crystal, symmetry, system, theory, result
CuCd2InS4, I-4, (101) surface, ML-r2SCAN meta-GGA, surface energy 0.5 J/m^2
Cu2CdPbS4, Imm2, -, ML-r²SCAN+rVV10, direction-averaged phonon thermal conductivity of the isotopically pure crystal at room temperature from the Boltzmann transport equation with r2SCAN 4 W/m-K